Surrogate-model predictions

Q: What does ML-estimated r2SCAN+rVV10 give for Ta2C(01-11) on TiRu(110)?
A: The ideal work of separation (W_sep) is 4.17 J/m².

Task: estimate the ML-estimated r2SCAN+rVV10 result for YMg(110) on Nb(110).
Answer: ideal work of separation (W_sep) 2.75 J/m²

Q: What does ML-estimated r2SCAN+rVV10 give for LaMg2(111) on LaCu2(0001)?
A: The ideal work of separation (W_sep) is 2.43 J/m².

Q: What does ML-estimated r2SCAN+rVV10 give for Ga(001) on Ti3O(0001)?
A: The ideal work of separation (W_sep) is 3.43 J/m².

Task: estimate the ML-estimated r2SCAN+rVV10 result for the Fe(110)/Sr2TiO4(001) interface (remark: this method failed a lab check: a work of adhesion's change between two substrates).
Answer: separation work 1.12 J/m²

Task: estimate the ML-estimated r2SCAN+rVV10 result for Pd7Se4(110) on ZnCN2(110) (remark: this method failed a lab check: work of separation).
Answer: ideal work of separation (W_sep) 0.73 J/m²

Task: estimate the ML-estimated r2SCAN+rVV10 result for HoTl(111) on TiGe2(010).
Answer: ideal work of separation (W_sep) 2.61 J/m²

Q: What does ML-estimated r2SCAN+rVV10 give for YNbO4(010) on AlP(110)?
A: The ideal work of separation (W_sep) is 1.05 J/m².

Q: What does ML-estimated r2SCAN+rVV10 give for Ca4Sb2O(001) on LiH(100)?
A: The ideal work of separation (W_sep) is 0.38 J/m².

Q: What does ML-estimated r2SCAN+rVV10 give for body-centered cubic W(110) on PtTe2(0001)?
A: The ideal work of separation (W_sep) is 2.07 J/m².

Task: estimate the ML-estimated r2SCAN+rVV10 result for PdCoO2(01-12) on GeSe(100) (remark: this method failed a lab check: work of separation).
Answer: ideal work of separation (W_sep) 0.89 J/m²

Task: estimate the ML-estimated r2SCAN+rVV10 result for β-Co(111) on TiB2(10-11).
Answer: ideal work of separation (W_sep) 4.59 J/m²

Task: estimate the ML-estimated r2SCAN+rVV10 result for TaN(10-11) (P-6m2) on TiO2(101) (I4_1/amd) (remark: this method failed a lab check: work of separation).
Answer: ideal work of separation (W_sep) 2.79 J/m²

Q: What does ML-estimated r2SCAN+rVV10 give for Ir(110) on K2PtCl6(110) (remark: this method failed a lab check: work of separation)?
A: The ideal work of separation (W_sep) is 1.41 J/m².

Q: What does ML-estimated r2SCAN+rVV10 give for Fm-3m Au(111) on F-43m BAs(111)B (remark: this method failed a lab check: work of separation)?
A: The ideal work of separation (W_sep) is 2.08 J/m².

Task: estimate the ML-estimated r2SCAN+rVV10 result for AlGaN2(100) [wurtzite (11-20)] on WO3(001).
Answer: ideal work of separation (W_sep) 1.11 J/m²

Q: What does ML-estimated r2SCAN+rVV10 give for Pnma Cr3C2(101) on Fm-3m TbTe(100)?
A: The ideal work of separation (W_sep) is 2.18 J/m².

Task: estimate the ML-estimated r2SCAN+rVV10 result for ScNiBi(110) on Te(10-10).
Answer: ideal work of separation (W_sep) 1.41 J/m²

Q: What does ML-estimated r2SCAN+rVV10 give for SiO2(001) (I-42d) on monoclinic BiVO4(010)?
A: The ideal work of separation (W_sep) is 2.15 J/m².

Task: estimate the ML-estimated r2SCAN+rVV10 result for P21/m HfSe3(001) on I4/mmm K2HgO2(001).
Answer: ideal work of separation (W_sep) 0.28 J/m²

Q: What does ML-estimated r2SCAN+rVV10 give for BaCO3(101) on cubic ZnS(100)?
A: The ideal work of separation (W_sep) is 0.75 J/m².

Task: estimate the ML-estimated r2SCAN+rVV10 result for Sn(101) on SrZnO2(100) (remark: this method failed a lab check: work of separation).
Answer: ideal work of separation (W_sep) 0.75 J/m²

Q: What does ML-estimated r2SCAN+rVV10 give for MgO(100) on CoF2(110)?
A: The ideal work of separation (W_sep) is 0.96 J/m².

Q: What does ML-estimated r2SCAN+rVV10 give for Hf(10-11) on Pd2Ge(10-10)?
A: The ideal work of separation (W_sep) is 4.03 J/m².

Task: estimate the ML-estimated r2SCAN+rVV10 result for the Ag(001)/ZrC(001) interface (remark: this method has passed no lab check, and failed one on pairs that react).
Answer: separation work 1.53 J/m²

Q: What does ML-estimated r2SCAN+rVV10 give for CoSn2(100) on ZrTe(10-10)?
A: The ideal work of separation (W_sep) is 0.63 J/m².

Task: estimate the ML-estimated r2SCAN+rVV10 result for Mo2N(101) on Mg(10-10).
Answer: ideal work of separation (W_sep) 2.96 J/m²

Task: estimate the ML-estimated r2SCAN+rVV10 result for CoPt(100) on Cu2SnTe3(101).
Answer: ideal work of separation (W_sep) 2.61 J/m²

Task: estimate the ML-estimated r2SCAN+rVV10 result for Fm-3m GeTe(100) on Pbam PbZrO3(001).
Answer: ideal work of separation (W_sep) 0.78 J/m²

Q: What does ML-estimated r2SCAN+rVV10 give for BaBiO3(111) on HfO2(010) (Pbca)?
A: The ideal work of separation (W_sep) is 1.85 J/m².

Q: What does ML-estimated r2SCAN+rVV10 give for InSe(0001) (P-6m2) on TlI(111)?
A: The ideal work of separation (W_sep) is 0.22 J/m².

Task: estimate the ML-estimated r2SCAN+rVV10 result for TiC(100) on ThIr5(10-10).
Answer: ideal work of separation (W_sep) 3.22 J/m²